{"formula": "WO3(010)–Sb(0001) interface", "xc": "ML-r²SCAN+rVV10 with HSE06 band edges", "Schottky barrier to the conduction band [eV]": 0.17}
{"formula": "Mg-terminated KMgF3(001)–Nb(110) interface", "xc": "ML-r²SCAN+rVV10 with HSE06 band edges", "Schottky barrier to the conduction band [eV]": 3.48}
{"formula": "SrMoO4(001)–W(110) interface", "xc": "ML-r²SCAN+rVV10 with HSE06 band edges", "Schottky barrier to the conduction band [eV]": 0.84}
{"formula": "ZnAl2O4(001)–Ni(001) interface", "xc": "ML-r²SCAN+rVV10 with HSE06 band edges", "Schottky barrier to the conduction band [eV]": 2.58}